Surrogate-model predictions

Q: What does ML-predicted r²SCAN+rVV10 give for Im-3m W(100) on R3m NiS(11-20)?
A: The work of separation (WoS) is 3.93 J m⁻².

Q: What does ML-predicted r²SCAN+rVV10 give for the InGaSb2(100) [P-4m2] [zincblende (110)]/Bi2O2Se(101) [I4/mmm] interface?
A: The work of separation (WoS) is 0.27 J m⁻².

Q: What does ML-predicted r²SCAN+rVV10 give for the PdGe(011) [Pnma]/Th(100) [Fm-3m] interface?
A: The work of separation (WoS) is 3.09 J m⁻².

Task: estimate the ML-predicted r²SCAN+rVV10 result for the YPd3(111) [Pm-3m]/NdGa2(0001) [P6/mmm] interface.
Answer: work of separation (WoS) 2.88 J m⁻²

Task: estimate the ML-predicted r²SCAN+rVV10 result for P6/mmm YCu5(10-10) on P63/mmc Nb2GaC(0001).
Answer: work of separation (WoS) 3.63 J m⁻²

Task: estimate the ML-predicted r²SCAN+rVV10 result for the Ti8C5(01-12) [R-3m]/BiOF(001) [P4/nmm] interface (remark: this method failed a lab check: work of separation).
Answer: work of separation (WoS) 2.08 J m⁻²

Task: estimate the ML-predicted r²SCAN+rVV10 result for the InP(100) [F-43m]/Cu3TaSe4(100) [P-43m] interface.
Answer: work of separation (WoS) 0.93 J m⁻²

Q: What does ML-predicted r²SCAN+rVV10 give for the MoP(10-10) [P-6m2]/Sr2Si(010) [Pnma] interface (remark: this method failed a lab check: work of separation)?
A: The work of separation (WoS) is 2.06 J m⁻².

Q: What does ML-predicted r²SCAN+rVV10 give for Fm-3m Ir2P(110) on I4/m Ga2Te5(101) (remark: this method failed a lab check: work of separation)?
A: The work of separation (WoS) is 1.73 J m⁻².

Task: estimate the ML-predicted r²SCAN+rVV10 result for the MoO2(010) [P21/c]/Ba3P2O8(0001) [R-3m] interface (remark: this method failed a lab check: work of separation).
Answer: work of separation (WoS) 0.66 J m⁻²

Q: What does ML-predicted r²SCAN+rVV10 give for P63/m Ti3Se4(10-10) on Fm-3m Th(110)?
A: The work of separation (WoS) is 2.21 J m⁻².

Task: estimate the ML-predicted r²SCAN+rVV10 result for the BaAg5(0001) [P6/mmm]/LiAlSi(110) [F-43m] interface (remark: this method failed a lab check: work of separation).
Answer: work of separation (WoS) 1.51 J m⁻²